ML-RPBE gives an orthorhombic InY5(010) slab (space group Cmmm, no. 65) an adsorption energy of N by RPBE of -3.0 eV.